triclinic MgSr₃NaCs₃P₄ (space group P1̄, triclinic)
functional: ML-r2SCAN+rVV10
bulk elastic modulus: 25.0 GPa

non-crystalline aluminum niobium hafnium oxide (Nb/(Al+Nb+Hf) = 0.36, Hf/(Al+Nb+Hf) = 0.09)
functional: ML-r2SCAN with HSE06's shift
remark: a learned potential made the glass; this method failed a lab check
predicted E_Tauc: 4.39 eV

amorphous As31Sn11Ga58
functional: ML-r2SCAN+rVV10
remark: a learned potential made the glass
tensile modulus: 61 GPa

BaAl2As2 (space group P63/mmc), neutral As vacancy, As-rich
functional: ML-r2SCAN+rVV10
defect formation enthalpy ΔH_f: 3.93 eV

Sn(100)–corundum-type In₂O₃(0001) interface
functional: ML-r2SCAN+rVV10 with HSE06 band edges
φ_Bn: -0.49 eV

orthorhombic WLaSbO₆ (space group Pca2₁, orthorhombic), (010) surface plane
functional: ML-r²SCAN
surface energy per unit area: 0.44 J/m^2

LaZn4 on InGaP2(001)
functional: ML-r²SCAN
interfacial energy σ: -0.47 J/m^2

tetragonal ScP₃N₆ (space group I4̄2d, tetragonal), (001) surface plane
functional: ML-r²SCAN
surface energy per unit area: 1.99 J/m^2

Mo₅Si₃ in contact with β-Ga₂O₃(100)
functional: ML-r²SCAN
interfacial energy σ: 1.66 J/m^2

BeTe(110) [F4̄3m]/Si₂N₂O(100) [Cmc2₁] stack, coincidence cell 2
functional: ML-r2SCAN+rVV10
remark: this method failed a lab check
W_sep: 2.09 J/m^2

monoclinic IrAsS₄ (space group C2/m, monoclinic)
functional: ML-r²SCAN
electronic contribution to the dielectric constant from r2SCAN: 11.8

V₃B₂ in contact with 4H-SiC(0001)
functional: ML-r2SCAN with HSE06 band edges
remark: this method failed a lab check
φ_Bn: 1.04 eV

monoclinic MoK₂Br₄Cl₂ (space group C2/m, monoclinic)
functional: ML-r2SCAN+U+rVV10
effective hole mass: 2.56 mₑ

HgIn2GeP4 (space group P-42m)
functional: ML-r²SCAN
modulus of rigidity: 35.9 GPa

hexagonal Sn₇Ta₈ScS₁₆ (space group P6₃/mmc, hexagonal)
functional: ML-r2SCAN+rVV10
modulus of rigidity: 39.1 GPa

monoclinic Ta₃LiO₈ (space group C2/c, monoclinic)
functional: ML-r²SCAN
directionally averaged lattice thermal conductivity κ_l at 300 K for a monoisotopic composition (Peierls–Boltzmann equation, r2SCAN): 3.3 W/(m·K)

orthorhombic AlNbO₄ (aluminum niobate) (space group Pnc2, orthorhombic), Co_Al defect, at the chemical potential limit most favorable to the defect
functional: ML-r2SCAN with HSE06 band edges
remark: further charges may be stable
defect formation enthalpy with the Fermi energy at midgap: 0.41 eV

cubic Be₄PoTe₃ (space group P4̄3m, cubic), Ptᵢ defect
functional: an ML model of the study of a defect (r2SCAN, against HSE06's band edges)
remark: further charges may be stable
defect formation enthalpy at mid-gap E_F under the growth conditions most favourable to the defect: 2.95 eV

monoclinic ZnAu₃Ca₃ (space group C2/m, monoclinic)
functional: ML-r²SCAN
bulk elastic modulus: 56 GPa

amorphous Sb75Ca21Y4 oxynitride with 36% N
functional: ML-r2SCAN+rVV10
remark: a learned potential made the glass
density (d): 5.29 g/cm^3

CaSi in contact with AlGaN₂(101̄0)
functional: ML-r2SCAN with HSE06 band edges
remark: this method failed a lab check
φ_Bn: 1.55 eV

tetragonal GaZr₈ (space group I4/mmm, tetragonal), (411) surface plane
functional: ML-r²SCAN
electron work function: 3.66 eV

hexagonal Fe₁₂RaO₁₉ (space group P6₃/mmc, hexagonal)
functional: ML-r2SCAN+U
effective hole mass: 2.57 mₑ

Y₃Au₂ in contact with GaN(0001̄)
functional: ML-r²SCAN
interfacial energy σ: 0.14 J/m^2

Sr2CaN2 (space group R3m)
functional: ML-r2SCAN+rVV10
remark: without LO-TO splitting
highest-frequency Γ mode without LO–TO splitting: 442 1/cm

amorphous Zr39Ta37Sr24 oxide
functional: ML-r2SCAN+rVV10
remark: a learned potential made the glass
energy of formation: -3.39 eV atom⁻¹

1L-PtS₂ in contact with Au(111)
functional: ML-r2SCAN+rVV10 with HSE06 band edges
remark: this method failed a lab check
φ_Bn: 0.85 eV

rhombohedral BiSbTe₃ (space group R3m, rhombohedral), Hᵢ defect
functional: ML-HSE
remark: further charges may be stable
E(+1/0) - E_VBM: 0.59 eV

orthorhombic Ru₃GeSi₂ (space group Pmma, orthorhombic)
functional: ML-r²SCAN
formation energy: -0.48 eV atom⁻¹

orthorhombic RhPtHfY (space group Cmcm, orthorhombic)
functional: ML-r²SCAN
remark: without LO-TO splitting
highest-frequency Γ mode without LO–TO splitting: 195 1/cm

SrSnO₃(010) [Pnma]/Cu₂ZnSnS₄(100) [I4̄] stack
functional: ML-r2SCAN+rVV10
remark: this method failed a lab check
W_sep: 0.81 J/m^2

Sc4TiGe3O14 (space group Immm)
functional: ML-r2SCAN, without spin-orbit coupling, averaged at 300 K, over all directions
mean hole effective mass m_h*: 1.69 mₑ